ML estimates for real and hypothetical materials (not first-principles results).

When hexagonal CaZn<sub>3</sub>Sb<sub>3</sub> [P6<sub>3</sub>/m] is calculated with ML-r2SCAN+rVV10, the Poisson ratio is 0.37.

We ran ML-r²SCAN on Na2BaAg3 [P63/mmc] and found that its Poisson ratio is 0.31.

When Sc4GaC3 [P63/mmc] is calculated with ML-r²SCAN, the Poisson ratio is 0.23.

When monoclinic Tm<sub>6</sub>Th<sub>3</sub>ScAl<sub>2</sub>Ag<sub>4</sub> [C2/m] is calculated with ML-r²SCAN, the Poisson ratio is 0.31.

We ran ML-r²SCAN on triclinic Cd<sub>6</sub>Hf<sub>2</sub>O [P1] and found that its Poisson ratio is 0.33.

We ran ML-r²SCAN on trigonal Ho<sub>2</sub>WGe<sub>2</sub> [P3<sub>1</sub>21] and found that its Poisson ratio is 0.25.

We ran ML-r²SCAN on Ni3(CO3)2(OH)2 [P21/c] and found that its Poisson ratio is 0.30.

When rhombohedral K<sub>11</sub>Cu<sub>5</sub>SnS<sub>10</sub> [R-3] is calculated with ML-r²SCAN, the Poisson ratio is 0.30.